Estimates, from a fitted model

Columns: ML-estimated E_g [electron-volts]; ML-estimated formation enthalpy [eV atom⁻¹]; ML-estimated bulk modulus [GPa]; ML-estimated θ_D [K]
TlH$_4$Br$_{0.1}$NCl$_{3.9}$: 3.76 -0.65 12.0 150
AlYZnSe$_4$: 2.53 -1.4 49.3 260
GdZn3P3: 0.71 -0.75 73 350
Na0.96K0.04F: 10.85 -3.0 46.6 480
Hg$_3$PO$_4$H: 2.89 -1.2 42.5 180
cubic Mn(ScO$_2$)$_2$ (Fd-3m): 4.06 -3.4 171 580
Cu$_2$GeSe$_{0.33}$S$_{2.67}$: 1.54 -0.37 78 310
In$_{1.65}$Cu$_{0.13}$Se$_{2.87}$: 1.34 -0.59 32.8 180
Ba$_{0.85}$Sr$_{0.15}$O: 4.11 -2.9 77 290
KInO2: 3.81 -1.9 98 420
LaY$_3$S$_6$: 2.36 -2.4 75 310
Rb$_3$Ga$_3$Ge$_7$Te$_{20}$: 0.93 -0.39 19.4 150
Pnma HoCu₀.₉₇Li₀.₀₃S₂: 2.44 -1.6 73 280
Fe1.05Mn0.01Ge0.96H6C0.12O5.88: 3.19 -1.3 65 480
Pnma MgSrSi: 0.62 -0.46 46.5 370
S$_2$Pd$_4$Ag$_2$H$_6$O$_7$F$_6$: 2.17 -1.1 34.4 220